compound	space group	case	method	remark	charge-state transition level (0/-1) referenced to the VBM [eV]
Ba(N3)2	P21/m	Zn on N's site	ML-DD-RSH-CAM	further charges may be stable	4.35
Cu2HgSnS4	P1	Cu_Hg center	ML-DD-RSH-CAM	further charges may be stable	0.55
Hf2Mg3SnAs3P3	Cc	Ir_Sn center	ML-r2SCAN with HSE06 band edges	further charges may be stable	0.66
Sr2YSbO6	P2_1/c	Zn_Sr center	ML-r2SCAN with HSE06 band edges	further charges may be stable	4.87
CdZnSi2P4	I-4	Li_Zn center	ML-r2SCAN with HSE06 band edges	further charges may be stable	0.05
strontium telluride	Fm-3m	Cu_Te center	ML-r2SCAN+rVV10 with HSE06 band edges	further charges may be stable	1.75
K2Sb(SO4)F3	P212121	N on Sb's site	ML-HSE06	further charges may be stable	2.97
Sr3Ga2As4	C2/c	Vac_As center	ML-DD-RSH-CAM	further charges may be stable	0.82
HfGe2O6	P4_2/mnm	Dy_Hf center	ML-HSE06	further charges may be stable; 4f levels left out	0.43
Cu2ZnF6	Pnnm	F vacancy	ML-DD-RSH-CAM	further charges may be stable	7.08
F3Cu3Sb4	I-43d	Cu on F's site	ML-r2SCAN with HSE06 band edges	further charges may be stable	0.46
Ca2HfScIO9	P-3	Ca_Sc center	ML-r2SCAN with HSE06 band edges	further charges may be stable	1.40
C7H16B9N	Cc	Be_B center	ML-HSE06	further charges may be stable	1.75
thorium ditelluride	P42_12	H_i center	ML-HSE06	further charges may be stable	0.60
Pr2WN4	Fddd	Co_W center	ML-r2SCAN with HSE06 band edges	further charges may be stable; 4f levels left out	1.14
germanium	Fd-3m	Al_Ge center	ML-r²SCAN	further charges may be stable	0.04
gallium(III) oxide	C2/m	N_O center	ML-PBE0	further charges may be stable	3.43
Be2Si2AsP3	C2	Se_P center	ML-r2SCAN with HSE06 band edges	further charges may be stable	1.96
CdPSe2S	C2/m	Vac_P center	ML-HSE06	further charges may be stable	1.56
BaLaCuS3	Pnma	Sc_Ba center	ML-HSE06	further charges may be stable	2.12
MgSi2O5	P-1	Ag on Mg's site	ML-r2SCAN with HSE06 band edges	further charges may be stable	2.93
Ba2AlTaS6	R-3m	Vac_Al center	ML-r2SCAN with HSE06 band edges	further charges may be stable	0.53
Ag2InAlO4	P-3m1	Fe_Al center	ML-r2SCAN with HSE06 band edges	further charges may be stable	2.20
scandium trifluoride	Pm-3m	Co_Sc center	ML-HSE06	further charges may be stable	3.85
yttrium trifluoride	Pnma	O_F center	ML-r2SCAN with HSE06 band edges	further charges may be stable	4.31
Ag2BeSiSe4	I-4	Al_Si center	ML-r2SCAN with HSE06 band edges	further charges may be stable	0.14
gallium trifluoride	P6_3/m	Mg_Ga center	ML-r2SCAN with HSE06 band edges	further charges may be stable	3.06
Na2AuSb	Cmcm	Sn_Sb center	ML-HSE06	further charges may be stable	0.39
Ba10Gd2Y3Sb5O30	P2	As_O center	ML-r2SCAN with HSE06 band edges	further charges may be stable	2.74
RbCdCl3	Pnma	S on Cl's site	ML-HSE06	further charges may be stable	1.98
ZnSiAsP	Cc	S on P's site	ML-r2SCAN with HSE06 band edges	further charges may be stable	1.75
Zn8TeSe7	F-43m	Sb_Se center	ML-HSE06	further charges may be stable	0.70